formula	symmetry	system	functional	remark	trap level E_t − E_v (+/0) [eV]
CaAlON	Pca2_1	Al_Ca	ML-r2SCAN with HSE06 band edges	further charges may be stable	3.46